Estimates, from a fitted model

Columns: ML-estimated volume per atom [Å^3]; ML-estimated formation enthalpy [eV/atom]
PuSe2: 23.3 -1.6
Fe2PMo3NpS12: 19.18 -0.9
NiH4U6Cl3: 17.54 -0.77
ThGeRu: 20.3 -0.79
K2UO3: 17.60 -2.8
NpBr4O12: 15.83 -0.47
K4UGe8O20: 14.82 -2.2
BaUGeO6 (P312): 16.04 -2.9